Values estimated by a neural network for known or invented materials (not simulated directly)

With ML-r²SCAN, we obtain for IrPtScGe [C2/m] a B0 of 185 GPa.
With ML-r²SCAN, we obtain for Sc6Fe2Sn [Immm] an intraband plasma frequency of 1.5 eV.
Calculations on RuAl on InAs(001) with ML-r²SCAN yield an areal energy density of the interface of 1.0 J/m^2.
Calculations on amorphous Sb20Ge18Ga13Se49 with ML-r2SCAN+D3 (remark: a learned potential made the glass) yield a formation energy of -0.2 eV per atom.
With ML-r²SCAN, we obtain for Pd2GaAl [P21] an intraband plasma frequency of 4.4 eV.
With ML-r2SCAN+rVV10, we obtain for HfZn2HgGe2F18 [P-1] an effective mass of holes of 6 m₀.
With ML-r²SCAN, we obtain for MnPd6Zn5 [P2/m] an estimated band gap of 0.0 eV.
With ML-r²SCAN, we obtain for Au6RuIr3Hf2 [P4/mmm] a formation energy of -0.3 eV per atom.
With ML-r2SCANh, we obtain for Ga24Al7BiN32 [P1] a formation energy of -0.8 eV per atom.
With ML-r²SCAN, we obtain for Pt3Os on top of a-HfO2 (remark: a learned potential made the glass) an unrelaxed W_sep of 1.6 J/m^2.
Calculations on Sn4Ga4Sr3 [Immm] with ML-r²SCAN yield an intraband plasma frequency of 3.9 eV.
With ML-r2SCAN with HSE06 band edges, we obtain for a chlorine-on-oxygen substitution in lanthanum tetraphosphate [C222_1] (in the growth that favours it most) (remark: further charges may be stable) a defect formation energy at mid-gap of 1.7 eV.
With ML-r2SCAN with HSE06's shift, we obtain for a-SiO2-PbO-B2O3 (molar ratio 51.3:41.7:7) (remark: a learned potential made the glass; this method failed a lab check) an estimated optical band gap (Tauc) of 4.2 eV.
Calculations on TaIrTe4(001) covered by hexagonal CdSe(10-10) with ML-r2SCAN+rVV10 (remark: this method failed a lab check) yield a W_sep of 0.3 J/m^2.
With ML-r2SCAN+rVV10 with HSE06 band edges, we obtain for 1L Sb2Te3 on a Sc(0001) electrode (remark: this method failed a lab check) an electron injection barrier of -0.2 eV.
With ML-r2SCAN+rVV10 with HSE06 band edges, we obtain for litharge-structured SnO(001) with a Rh(111) overlayer an electron injection barrier of -0.1 eV.